Approximate values from a learned model for known or invented materials (not first-principles results).

| crystal | method | remark | hole barrier from the first layer into the second [eV] |
|---|---|---|---|
| MgSe0.9375Te0.0625/In0.25Al0.125Ga0.625As heterojunction grown on AlAs0.25Sb0.75(001) | ML-HSE06 + SOC | this method failed a lab check | -1.62 |
| In0.875Al0.125As/In0.625Al0.1875Ga0.1875As heterojunction grown on InP(001) | ML-HSE06 + SOC | this method failed a lab check | 0.12 |